Calculated results with some random noise added

monoclinic ZrO2, substitutional F on the O site and Cl substituting for O on neighbouring sites
functional: approximate HSE06
complex binding energy with E_F at mid-gap: -0.03 eV

wurtzite ZnO, complex of chlorine on the oxygen site and gallium replacing a zinc atom
functional: approximate HSE06
binding energy of the complex formed via Cl_O(+1) + Ga_Zn(+1) → Cl_O–Ga_Zn(+2): -0.77 eV

zinc-blende GaSb (space group F-43m), complex of silicon substituting for antimony and a hydrogen atom at an interstitial site
functional: approximate HSE06
reaction energy gain for Si_Sb(-1) + H_i(+1) → Si_Sb–H_i(0): 0.41 eV

β-Si3N4 (space group P63/m), aluminum in place of one silicon atom paired with magnesium on the silicon site
functional: approximate HSE06
binding energy (attraction positive) for Al_Si(0) + Mg_Si(-1) → Al_Si–Mg_Si(-1): 0.81 eV

Hf0.5Zr0.5O2 in hafnia's polar orthorhombic form, with Hf and Zr in alternate (001) planes, first-neighbour pair formed by Ta substituting for Hf and the O monovacancy
functional: approximate HSE06
stabilization energy of the pair in Ta_Hf(+1) + v_O(0) → Ta_Hf–v_O(+1): 0.67 eV

monoclinic HfO2 (space group P21/c), substitutional Sc on the Hf sublattice next to a V_O vacancy
functional: approximate HSE06
complex binding energy for total charge +2: 0.09 eV

w-AlN, nearest-neighbor pair of Ti in place of one Al atom and substitutional Sc on the Al sublattice
functional: approximate HSE06
pair binding energy (Sc_Al(0) + Ti_Al(-1) → Sc_Al–Ti_Al(-1)): 0.09 eV

hexagonal BN, complex of nitrogen at a boron site and substitutional nitrogen on the boron sublattice
functional: approximate HSE06
complex binding energy, N_B(0) + N_B(+1) → N_B–N_B(+1): -0.39 eV

crystalline InGaZnO4, with Ga and Zn ordered in rows, Hf_In substitutional defect directly beside a single Ga vacancy
functional: approximate HSE06
remark: the host may rearrange around Hf_In–v_Ga(+1); Hf_In–v_Ga can rearrange into a lower defect; the host may rearrange around v_Ga(0); v_Ga can rearrange into a lower defect
stabilization energy of the pair in Hf_In(+1) + v_Ga(0) → Hf_In–v_Ga(+1): 0.48 eV

monoclinic Ga2O3, Zr atom occupying a Ga site beside a Ca_Ga substitution
functional: approximate HSE06
binding energy of the pair in charge state +1: 0.03 eV

4H-SiC (space group P63mc), vanadium (V, which isn't a vacancy) on Si's site next to interstitial H
functional: approximate hybrid DFT (HSE06)
association energy (vanadium_Si⁰ + H_i⁻ ⇌ (vanadium_Si–H_i)⁻, isolated defects minus complex): 0.93 eV

wurtzite GaN, C-on-N substitution next to one Cd atom in place of a host Ga atom
functional: approximate HSE06
remark: C_N–Cd_Ga(+4) may not be converged; the host may rearrange around C_N(+3)
binding energy (positive if they attract) (C_N(+3) + Cd_Ga(+1) → C_N–Cd_Ga(+4)): 4.57 eV

anatase TiO2 (space group I41/amd), vacancy left by a missing O atom and Mg at a site normally held by Ti side by side
functional: approximate HSE06
binding energy (Fermi level at mid-gap): 0.43 eV

sinoite (Si2N2O), Al_Si-N_O complex
functional: approximate HSE06
stabilization energy of the pair in Al_Si(-1) + N_O(0) → Al_Si–N_O(-1): -0.21 eV

zinc-blende SiGe (space group F-43m), vacant Si site immediately neighbouring a vacant Si site, an ordered alloy
functional: approximate HSE06
remark: v_Si–v_Si(+1) can rearrange into a lower defect; v_Si–v_Si can rearrange into a lower defect
energy lowering upon pairing, v_Si(0) + v_Si(+1) → v_Si–v_Si(+1): 0.61 eV

diamond cubic Si (space group Fd-3m), Sn_Si-Zn_Si complex
functional: approximate HSE06
E_B (neutral): 0.29 eV

fluorite CaF2, interstitial H next to interstitial H
functional: approximate HSE06
energy lowering upon pairing, H_i(-1) + H_i(+1) → H_i–H_i(0): 3.72 eV

hafnon (HfSiO4), complex of aluminum substituting for silicon and nitrogen substituting for oxygen
functional: approximate HSE06
remark: Al_Si–N_O(+4) has rearranged away from the named sites; N_O(+5) may not be converged; the host may rearrange around N_O(+5)
binding energy (positive if they attract) (Al_Si(-1) + N_O(+5) → Al_Si–N_O(+4)): 4.32 eV

bixbyite In2O3, one F atom in an interstitial position directly beside substitutional Sn on the In site
functional: approximate HSE06
remark: F_i can rearrange into a lower defect
complex binding energy with E_F at the conduction band's bottom: 0.43 eV

2H-MoS2 (space group P63/mmc), F at a S site paired with Ta substituting for Mo
functional: approximate HSE06
energy released by the reaction F_S(0) + Ta_Mo(-1) → F_S–Ta_Mo(-1): -0.06 eV

rock-salt MgO, nearest-neighbour configuration of Al substituting for Mg and the Al_Mg substitutional defect
functional: approximate HSE06
binding energy with the Fermi level at mid-gap: -0.04 eV

cubic ZnSe, Li_Zn-V_Zn complex
functional: approximate HSE06
remark: Li_Zn–v_Zn can rearrange into a lower defect; the host may rearrange around v_Zn(+1)
binding energy (attraction positive) for Li_Zn(-1) + v_Zn(+1) → Li_Zn–v_Zn(0): 0.76 eV

α-SnO (space group P4/nmm), V_Sn defect directly beside an empty Sn lattice site
functional: approximate HSE06
remark: v_Sn–v_Sn(-4) may not be converged
binding energy (positive if they attract) (v_Sn(-2) + v_Sn(-2) → v_Sn–v_Sn(-4)): -0.37 eV

zinc-blende GaAs (space group F-43m), Ga_As-Zn_Ga complex
functional: approximate HSE06
binding energy at E_F = mid-gap: 0.51 eV